glassy Al₂O₃-SiO₂-Sc₂O₃ (40 mol% SiO₂ and 13.6 mol% Sc₂O₃, balance Al₂O₃) / ML-r2SCAN+rVV10 (remark: a learned potential made the glass) / mean coordination of the cations 4.60
amorphous Ti76Pb24 oxide / ML-r2SCAN+rVV10 (remark: a learned potential made the glass) / mean coordination of the cations 5.74
amorphous Al75Si16B9 oxynitride with 50% N / ML-r2SCAN+rVV10 (remark: a learned potential made the glass) / mean coordination of the cations 4.11
glassy Ge₀.₈₈Ga₀.₁₂O₁.₉₄ / ML-r2SCAN+rVV10 (remark: a learned potential made the glass) / mean coordination of the cations 4.10
amorphous Mo56Bi44 oxide / ML-r2SCAN+rVV10 (remark: a learned potential made the glass) / mean coordination of the cations 5.42
amorphous Ga46In45Si9 oxide / ML-r2SCAN+rVV10 (remark: a learned potential made the glass) / mean coordination of the cations 4.98
amorphous Si51Al49 oxynitride with 22% N / ML-r2SCAN+rVV10 (remark: a learned potential made the glass) / mean coordination of the cations 4.18
amorphous Si49Hf41La10 oxide / ML-r2SCAN+rVV10 (remark: a learned potential made the glass) / mean coordination of the cations 5.14
glassy MgO-SnO₂-ZnO (36 mol% SnO₂ and 25 mol% ZnO, balance MgO) / ML-r2SCAN+rVV10 (remark: a learned potential made the glass) / mean coordination of the cations 5.09
glassy Nb₀.₈₇Mg₀.₁₃O₂.₃₀₅ / ML-r2SCAN+rVV10 (remark: a learned potential made the glass) / mean coordination of the cations 5.51
glassy P₂O₅/B₂O₃-doped SiO₂ (8.8 mol% P₂O₅ and 8.2 mol% B₂O₃) / ML-r2SCAN+rVV10 (remark: a learned potential made the glass) / mean coordination of the cations 3.89
amorphous Ti43Si30B16Ca11 oxide / ML-r2SCAN+rVV10 (remark: a learned potential made the glass) / mean coordination of the cations 4.67
glassy PbO-WO₃ (42 mol% WO₃, balance PbO) / ML-r2SCAN+rVV10 (remark: a learned potential made the glass) / mean coordination of the cations 5.42
amorphous Si68Al32 oxynitride with 65% N / ML-r2SCAN+rVV10 (remark: a learned potential made the glass) / mean coordination of the cations 4.08
glassy Si₀.₇₄Sn₀.₂Ge₀.₀₆O₂ / ML-r2SCAN+rVV10 (remark: a learned potential made the glass) / mean coordination of the cations 4.24
glassy Ta₀.₆W₀.₂₈B₀.₁₂OxNy (N/(N+O) = 0.11) / ML-r2SCAN+rVV10 (remark: a learned potential made the glass) / mean coordination of the cations 5.13